Estimates for ideal, clean interfaces

We ran ML-r2SCAN+rVV10 on P63/mmc PtSn(10-11) on Pm-3m SrZrO3(100) (remark: this method failed a lab check: work of separation) and found that its ideal work of separation is 1.3 J/m^2. When Pm-3m ZrRh3(100) on P63/mmc Pt2Si3(0001) is calculated with ML-r2SCAN+rVV10, the ideal work of separation is 4.7 J/m^2. When the Pb(111)/KBr(001) interface is calculated with ML-r2SCAN+rVV10 (remark: this method failed a lab check: a work of adhesion's change between two substrates), the ideal work of separation is 0.3 J/m^2. We ran ML-r2SCAN+rVV10 on P63/mmc AuSn(10-11) on P213 FeSi(100) (remark: this method failed a lab check: work of separation) and found that its ideal work of separation is 2.5 J/m^2. We ran ML-r2SCAN+rVV10 on Cu(100) on VTc(110) and found that its ideal work of separation is 4.3 J/m^2. We ran ML-r2SCAN+rVV10 on P21/c MoO2(010) on Pnna BiTaO4(010) (remark: this method failed a lab check: work of separation) and found that its ideal work of separation is 0.5 J/m^2. When Li(100) on Ti2N(210) is calculated with ML-r2SCAN+rVV10, the ideal work of separation is 1.6 J/m^2. When PrHg(110) on BaTe(100) is calculated with ML-r2SCAN+rVV10 (remark: this method failed a lab check: work of separation), the ideal work of separation is 0.7 J/m^2. When V3B2(110) on TaN(10-10) (P-62m) is calculated with ML-r2SCAN+rVV10, the ideal work of separation is 5.1 J/m^2. We ran ML-r2SCAN+rVV10 on Fd-3m YRh2(110) on Fm-3m CdF2(110) (remark: this method failed a lab check: work of separation) and found that its ideal work of separation is 2.6 J/m^2. We ran ML-r2SCAN+rVV10 on ZrN(100) on V3Si(100) and found that its ideal work of separation is 3.6 J/m^2. We ran ML-r2SCAN+rVV10 on AlP(111)A on GaGeTe(0001) and found that its ideal work of separation is 0.4 J/m^2. We ran ML-r2SCAN+rVV10 on NbSi2(10-10) on CuInSe2(110) (remark: this method failed a lab check: work of separation) and found that its ideal work of separation is 1.5 J/m^2. We ran ML-r2SCAN+rVV10 on Pnma Sb2Se3(100) on R-3m NaInS2(10-14) and found that its ideal work of separation is 0.3 J/m^2. When body-centered cubic W(110) on CoF2(100) is calculated with ML-r2SCAN+rVV10 (remark: this method failed a lab check: work of separation), the ideal work of separation is 2 J/m^2. When Pm-3m LaPd3(111) on P3121 GeO2(10-10) is calculated with ML-r2SCAN+rVV10 (remark: this method failed a lab check: work of separation), the ideal work of separation is 2.7 J/m^2. When Cmce KO(111) on Fm-3m K2Se(111) is calculated with ML-r2SCAN+rVV10, the ideal work of separation is 0.4 J/m^2. When the V(110)/ZrO2-terminated BaZrO3(001) interface is calculated with ML-r2SCAN+rVV10 (remark: this method failed a lab check: a work of adhesion's change between two substrates), the ideal work of separation is 1.9 J/m^2. When Cmcm HfTe5(010) on P63/mcm Zr5Ge3(0001) is calculated with ML-r2SCAN+rVV10, the ideal work of separation is 1.9 J/m^2. We ran ML-r2SCAN+rVV10 on CaIn2P2(0001) on Li2CN2(101) and found that its ideal work of separation is 0.5 J/m^2. We ran ML-r2SCAN+rVV10 on NbRh3(100) on CuAl(001) and found that its ideal work of separation is 4.3 J/m^2. We ran ML-r2SCAN+rVV10 on KMgF3(110) on Ga2Se3(010) and found that its ideal work of separation is 0.6 J/m^2. We ran ML-r2SCAN+rVV10 on PaAs2(001) on Ti3AlC(100) and found that its ideal work of separation is 4 J/m^2. We ran ML-r2SCAN+rVV10 on TiAl(110) on InP(100) (remark: this method failed a lab check: work of separation) and found that its ideal work of separation is 2.7 J/m^2. We ran ML-r2SCAN+rVV10 on Pnnm CrB4(100) on Im-3m Li(110) and found that its ideal work of separation is 3.5 J/m^2. When Au(111) on NaCl(100) is calculated with ML-r2SCAN+rVV10 (remark: this method failed a lab check: work of separation), the ideal work of separation is 0.4 J/m^2. When AlN(10-10) on Nb2O5(001) is calculated with ML-r2SCAN+rVV10, the ideal work of separation is 1.1 J/m^2. We ran ML-r2SCAN+rVV10 on Ti5Se4(110) on HoRh(100) and found that its ideal work of separation is 2.4 J/m^2. When cubic CsPbBr3(110) on Ba4Ta2O9(10-10) is calculated with ML-r2SCAN+rVV10, the ideal work of separation is 0.5 J/m^2. We ran ML-r2SCAN+rVV10 on Mo3Ge(111) on LaH2(111) and found that its ideal work of separation is 2.7 J/m^2. We ran ML-r2SCAN+rVV10 on P-4m2 HgCdTe2(100) [zincblende (110)] on F-43m ZnSe(110) and found that its ideal work of separation is 0.2 J/m^2. We ran ML-r2SCAN+rVV10 on Dy(10-11) on KCl(100) (remark: this method failed a lab check: work of separation) and found that its ideal work of separation is 0.4 J/m^2.